Estimates for ideal, clean interfaces

{"formula": "potassium(110) bonded to zirconium silicate (100)", "xc": "surrogate r2SCAN+rVV10", "remark": "this method failed a lab check: a work of adhesion's change between two substrates", "separation work [J/m^2]": 0.68}
{"formula": "trinickel silicide (110) with a gold(110) overlayer", "xc": "surrogate r2SCAN+rVV10", "ideal work of separation (W_sep) [J/m^2]": 3.52}